Surrogate-model predictions

Crystal & Theory & Remark & Interface separation energy [J m⁻²] \\
\hline
MnPd(101)/TaN(10$\bar{1}$0) [P$\bar{6}$2m] & ML-r²SCAN+rVV10 & - & 3.62 \\
Mo$_{3}$Ga(110)/WSe$_{2}$(0001) & ML-r²SCAN+rVV10 & this method failed a lab check: work of separation & 1.25 \\
Fm-3m ThP(100) on Pnnm NiSb2(101) & ML-r²SCAN+rVV10 & - & 1.4 \\
YPt$_{3}$(100)/CdTe(100) & ML-r²SCAN+rVV10 & this method failed a lab check: work of separation & 2.14 \\
Hf$_{3}$Ge$_{2}$(111)/ZnCl$_{2}$(110) & ML-r²SCAN+rVV10 & this method failed a lab check: work of separation & 1.6 \\
Ta(110)/Sm(0001) & ML-r²SCAN+rVV10 & - & 3.11 \\
F-43m BP(110) on R-3 CaSnO3(10-14) & ML-r²SCAN+rVV10 & - & 1.97 \\
PdTe(0001)/YNi$_{2}$(110) & ML-r²SCAN+rVV10 & - & 3.51 \\